Surrogate-model predictions

formula  method  remark  work of separation [J/m²]
ScAl<sub>3</sub>(100) (Pm-3m)/NaBr(100) (Fm-3m)  ML-estimated r2SCAN+rVV10  this method failed a lab check: work of separation  0.7
Nb<sub>3</sub>Ge(100) (Pm-3n)/Co(100) (Fm-3m)  ML-estimated r2SCAN+rVV10  -  4.3
PdCoO<sub>2</sub>(01-15) (R-3m)/NiAl(110) (Pm-3m)  ML-estimated r2SCAN+rVV10  -  2.9
ZnSiO<sub>3</sub>(100) (C2/c)/CdBr<sub>2</sub>(0001) (P6<sub>3</sub>mc)  ML-estimated r2SCAN+rVV10  -  0.3
I4/mcm Hf2Si(001) on I4/mmm MoSi2(001)  ML-estimated r2SCAN+rVV10  -  4.4
SrHg(111) (Pm-3m)/Mn<sub>2</sub>Au(001) (I4/mmm)  ML-estimated r2SCAN+rVV10  -  1.9
ScF<sub>3</sub>(110) (Pm-3m)/Sb<sub>2</sub>S<sub>3</sub>(100) (Pnma)  ML-estimated r2SCAN+rVV10  -  0.5
Cs(111) (Im-3m)/Pa(110) (I4/mmm)  ML-estimated r2SCAN+rVV10  -  0.6
P63/mmc Hf(10-10) on C2/c BiVO4(010)  ML-estimated r2SCAN+rVV10  this method failed a lab check: work of separation  3.2
NbN(10-11) (P-6m2)/Li<sub>2</sub>S(111) (Fm-3m)  ML-estimated r2SCAN+rVV10  this method failed a lab check: work of separation  1.2
CuAu(101)/CdF<sub>2</sub>(111) (fluorite type) interface  ML-estimated r2SCAN+rVV10  this method failed a lab check: a work of adhesion's change between two substrates  0.7
Co<sub>2</sub>MnGe(110) (Fm-3m)/PbI<sub>2</sub>(0001) (P6<sub>3</sub>mc)  ML-estimated r2SCAN+rVV10  this method failed a lab check: work of separation  0.5
C2/c Ba2ZnO3(001) on I-4 ZnAl2Se4(100)  ML-estimated r2SCAN+rVV10  -  0.3
FePt(001) (P4/mmm)/KNbO<sub>3</sub>(100) (Amm2)  ML-estimated r2SCAN+rVV10  this method failed a lab check: work of separation  0.1
Fm-3m SrF2(111) on Pnma TaVO5(010)  ML-estimated r2SCAN+rVV10  -  0.5
ZrPtGe(001) (Pnma)/Sc<sub>5</sub>Ge<sub>3</sub>(0001) (P6<sub>3</sub>/mcm)  ML-estimated r2SCAN+rVV10  -  3.4
Os(10-10) (P6<sub>3</sub>/mmc)/Tb<sub>2</sub>O<sub>2</sub>Te(101) (I4/mmm)  ML-estimated r2SCAN+rVV10  this method failed a lab check: work of separation  1.8
PbSb<sub>2</sub>O<sub>6</sub>(10-12) (P-31m)/PbTe(100) (Fm-3m)  ML-estimated r2SCAN+rVV10  -  0.6
Ta<sub>3</sub>Al<sub>2</sub>C(100) (P4<sub>1</sub>32)/MgAg(100) (Pm-3m)  ML-estimated r2SCAN+rVV10  -  2.6
TaRu(110) (P4/mmm)/Ti<sub>5</sub>Al<sub>2</sub>C<sub>3</sub>(0001) (R-3m)  ML-estimated r2SCAN+rVV10  -  5
NiSi(011) (Pnma)/Nb<sub>3</sub>Si<sub>2</sub>(110) (P4/mbm)  ML-estimated r2SCAN+rVV10  -  3.9
Cr<sub>5</sub>B<sub>3</sub>(112) (I4/mcm)/Sm(0001) (P6<sub>3</sub>/mmc)  ML-estimated r2SCAN+rVV10  -  3.7
Fe(110)/CoO-ended PtCoO<sub>2</sub>(01−11) (delafossite type) interface  ML-estimated r2SCAN+rVV10  this method has passed no lab check, and failed one on pairs that react  3.2
Pm-3n Nb3Sn(100) on I-4 Zr3Te(110)  ML-estimated r2SCAN+rVV10  -  3.6
TiSi<sub>2</sub>(021) (Cmcm)/LaAlO<sub>3</sub>(11-20) (R-3c)  ML-estimated r2SCAN+rVV10  this method failed a lab check: work of separation  1.4
Ir(001)/Si<sub>3</sub>N<sub>4</sub>(10−10) (α-silicon nitride structure) interface  ML-estimated r2SCAN+rVV10  this method failed its lab check  3.2
CeO<sub>2</sub>(110) (Fm-3m)/Cu<sub>3</sub>NbSe<sub>4</sub>(110) (P-43m)  ML-estimated r2SCAN+rVV10  -  0.9
CdS(110) (F-43m)/PbTiO<sub>3</sub>(210) (P4mm)  ML-estimated r2SCAN+rVV10  -  0.7
Mo<sub>3</sub>Ge(100) (Pm-3n)/Ge<sub>2</sub>As<sub>2</sub>Te<sub>5</sub>(0001) (P-3m1)  ML-estimated r2SCAN+rVV10  this method failed a lab check: work of separation  2.4
Cu<sub>2</sub>ZnSnS<sub>4</sub>(100) (I-4)/CdCN<sub>2</sub>(01-12) (R-3m)  ML-estimated r2SCAN+rVV10  -  0.3
Fe(110) on RuB2(210) (ruthenium diboride structure)  ML-estimated r2SCAN+rVV10  this method has passed no lab check, and failed one on pairs that react  3.8
Al(111) (Fm-3m)/SrNb<sub>4</sub>O<sub>6</sub>(001) (P4/mmm)  ML-estimated r2SCAN+rVV10  -  0.9